Neural-network predictions for real and hypothetical materials (not calculations)

When an InxGa1−xP (x = 0.125)/In0.1875Al0.0625Ga0.75As heterostructure, coherently strained to (001)-oriented In0.5Al0.5As is calculated with ML-HSE06 + SOC (remark: this method failed a lab check), the hole barrier from the first layer into the second is -0.2 eV.

We ran ML-HSE06 + SOC on an In0.875Al0.125As0.4375Sb0.5625/GaSb heterostructure, coherently strained to (001)-oriented InAs (remark: this method failed a lab check) and found that its hole barrier from the first layer into the second is -0.1 eV.

We ran ML-HSE06 + SOC on an InxGa1−xP (x = 0.375)/In0.125Ga0.875As0.4375P0.5625 heterostructure, coherently strained to (001)-oriented Al0.5625Ga0.4375P (remark: this method failed a lab check) and found that its hole barrier from the first layer into the second is -0.2 eV.

We ran ML-HSE06 + SOC on Si0.8125Ge0.1875/In0.625Al0.375P on Si(001) (remark: this method failed a lab check) and found that its hole barrier from the first layer into the second is 0.2 eV.

When Al0.4375Ga0.5625As/Al0.25Ga0.75As0.9375Sb0.0625 on GaAs(001) is calculated with ML-HSE06 + SOC (remark: this method failed a lab check), the hole barrier from the first layer into the second is -0.2 eV.

We ran ML-HSE06 + SOC on an AlxGa1−xAs (x = 0.125)/In0.75Al0.25As0.9375P0.0625 heterostructure, coherently strained to (001)-oriented GaAs (remark: this method failed a lab check) and found that its hole barrier from the first layer into the second is -0.2 eV.

We ran ML-HSE06 + SOC on an AlxGa1−xAs (x = 0.25)/Al0.125Ga0.875As0.4375P0.5625 heterostructure, coherently strained to (110)-oriented InP (remark: this method failed a lab check) and found that its hole barrier from the first layer into the second is 0.1 eV.

We ran ML-HSE06 + SOC on an InxGa1−xAs (x = 0.875)/In0.25Al0.75As0.25Sb0.75 heterostructure, coherently strained to (110)-oriented InP (remark: this method failed a lab check) and found that its hole barrier from the first layer into the second is -0.3 eV.

We ran ML-HSE06 + SOC on GaAs0.3125Sb0.6875/AlAs0.3125Sb0.6875 on GaSb(001) (remark: this method failed a lab check) and found that its hole barrier from the first layer into the second is 0.5 eV.

We ran ML-HSE06 + SOC on a CdxMg1−xTe (x = 0.1875)/Hg0.25Cd0.75S0.0625Te0.9375 heterostructure, coherently strained to (001)-oriented Zn0.625Cd0.375Te (remark: this method failed a lab check) and found that its hole barrier from the first layer into the second is -0.7 eV.

We ran ML-HSE06 + SOC on an AlxGa1−xN (x = 0.1875)/In0.0625Al0.375Ga0.5625N heterostructure, coherently strained to (0001)-oriented GaN (remark: this method failed a lab check) and found that its hole barrier from the first layer into the second is 0.0 eV.

We ran ML-HSE06 + SOC on a Si1−xGex (x = 0.71875)/Si1−xGex (x = 0.34375) heterostructure, coherently strained to (001)-oriented Si0.90625Ge0.09375 (remark: this method failed a lab check) and found that its hole barrier from the first layer into the second is 0.4 eV.

We ran ML-HSE06 + SOC on an AlAs1−xSbx (x = 0.875)/InP heterostructure, coherently strained to (001)-oriented InP (remark: this method failed a lab check) and found that its hole barrier from the first layer into the second is 0.8 eV.

We ran ML-HSE06 + SOC on In0.125Ga0.875As0.6875Sb0.3125/Al0.9375Ga0.0625As0.6875Sb0.3125 on GaAs(001) (remark: this method failed a lab check) and found that its hole barrier from the first layer into the second is 0.5 eV.

We ran ML-HSE06 + SOC on a Si1−xGex (x = 0.375)/AlAs heterostructure, coherently strained to (001)-oriented GaAs (remark: this method failed a lab check) and found that its hole barrier from the first layer into the second is 0.7 eV.

We ran ML-HSE06 + SOC on In0.3125Ga0.6875N/Mg0.375Cd0.25Zn0.375O on GaN(0001) (remark: this method failed a lab check) and found that its hole barrier from the first layer into the second is 0.5 eV.

When a CdSe1−xTex (x = 0.1875)/InxAl1−xSb (x = 0.4375) heterostructure, coherently strained to (001)-oriented InAs is calculated with ML-HSE06 + SOC (remark: this method failed a lab check), the hole barrier from the first layer into the second is -1.1 eV.

We ran ML-HSE06 + SOC on a Mg0.375Cd0.125Zn0.5O/CdxZn1−xO (x = 0.25) heterostructure, coherently strained to (0001)-oriented ZnO (remark: this method failed a lab check) and found that its hole barrier from the first layer into the second is -0.4 eV.

When an InxGa1−xSb (x = 0.125)/AlAs1−xSbx (x = 0.75) heterostructure, coherently strained to (001)-oriented InP is calculated with ML-HSE06 + SOC (remark: this method failed a lab check), the hole barrier from the first layer into the second is 0.7 eV.

When a ZnxCd1−xTe (x = 0.0625)/HgxCd1−xTe (x = 0.5) heterostructure, coherently strained to (001)-oriented Zn0.25Mg0.75Te is calculated with ML-HSE06 + SOC (remark: this method failed a lab check), the hole barrier from the first layer into the second is -0.3 eV.

We ran ML-HSE06 + SOC on a ZnSe1−xTex (x = 0.3125)/In0.25Al0.75As0.25P0.75 heterostructure, coherently strained to (001)-oriented GaAs (remark: this method failed a lab check) and found that its hole barrier from the first layer into the second is 0.3 eV.

When In0.75Ga0.25P/AlAs0.3125Sb0.6875 on ZnTe(001) is calculated with ML-HSE06 + SOC (remark: this method failed a lab check), the hole barrier from the first layer into the second is -0.3 eV.

We ran ML-HSE06 + SOC on an InxGa1−xP (x = 0.1875)/InxGa1−xAs (x = 0.3125) heterostructure, coherently strained to (001)-oriented InP (remark: this method failed a lab check) and found that its hole barrier from the first layer into the second is -0.2 eV.

We ran ML-HSE06 + SOC on an InxGa1−xAs (x = 0.125)/InxAl1−xAs (x = 0.6875) heterostructure, coherently strained to (110)-oriented GaAs (remark: this method failed a lab check) and found that its hole barrier from the first layer into the second is -0.1 eV.

We ran ML-HSE06 + SOC on an In0.75Ga0.25As0.8125P0.1875/InxAl1−xAs (x = 0.1875) heterostructure, coherently strained to (001)-oriented GaSb (remark: this method failed a lab check) and found that its hole barrier from the first layer into the second is 0.2 eV.

When InP/In0.625Al0.375As on GaAs(001) is calculated with ML-HSE06 + SOC (remark: this method failed a lab check), the hole barrier from the first layer into the second is -0.3 eV.

We ran ML-HSE06 + SOC on Si/Al0.75Ga0.25As on In0.3125Ga0.6875As(001) (remark: this method failed a lab check) and found that its hole barrier from the first layer into the second is 0.3 eV.

When an InxGa1−xAs (x = 0.625)/GaAs0.3125P0.1875Sb0.5 heterostructure, coherently strained to (001)-oriented GaAs is calculated with ML-HSE06 + SOC (remark: this method failed a lab check), the hole barrier from the first layer into the second is -0.3 eV.

When an AlAs1−xPx (x = 0.125)/AlxGa1−xAs (x = 0.8125) heterostructure, coherently strained to (001)-oriented In0.49Ga0.51As is calculated with ML-HSE06 + SOC (remark: this method failed a lab check), the hole barrier from the first layer into the second is -0.1 eV.

When a Hg0.5Zn0.5S0.4375Te0.5625/InAs1−xSbx (x = 0.25) heterostructure, coherently strained to (001)-oriented AlAs0.75Sb0.25 is calculated with ML-HSE06 + SOC (remark: this method failed a lab check), the hole barrier from the first layer into the second is -0.5 eV.

We ran ML-HSE06 + SOC on a ZnS0.25Se0.4375Te0.3125/HgxZn1−xS (x = 0.4375) heterostructure, coherently strained to (001)-oriented MgS (remark: this method failed a lab check) and found that its hole barrier from the first layer into the second is 0.7 eV.

We ran ML-HSE06 + SOC on an AlxGa1−xAs (x = 0.125)/Zn0.875Mg0.125Se0.75Te0.25 heterostructure, coherently strained to (001)-oriented GaAs (remark: this method failed a lab check) and found that its hole barrier from the first layer into the second is 0.5 eV.